Estimated by a model fitted to DFT

{"formula": "FeAl3Si2(001) deposited on ScS(100)", "xc": "ML-estimated r2SCAN+rVV10", "work of separation W_sep [J/m2]": 1.43}
{"formula": "TaC(100) deposited on RbSmSe2(10-14)", "xc": "ML-estimated r2SCAN+rVV10", "remark": "this method failed a lab check: work of separation", "work of separation W_sep [J/m2]": 0.82}
{"formula": "InTaO4(110) deposited on Rb2ZnCl4(010)", "xc": "ML-estimated r2SCAN+rVV10", "work of separation W_sep [J/m2]": 0.48}
{"formula": "Ti3InN(100) deposited on MgAl2O4(100)", "xc": "ML-estimated r2SCAN+rVV10", "remark": "this method failed a lab check: work of separation", "work of separation W_sep [J/m2]": 2.43}